Estimates, from a fitted model

Each compound, then its ML-estimated refractive index n
K₆Br₄O: 1.6
La₁.₅Lu₀.₅NiO₄: 2.2
Cs2Mn2(SeO4)3: 1.7
HScMo₂O₈: 2.0
Mn₀.₄Mg₀.₆P: 3.7
Zr₃Cd₅F₂₂: 1.5
BaMgCaF₆: 1.4
Zr₀.₉Ti₀.₁PbO₃: 2.4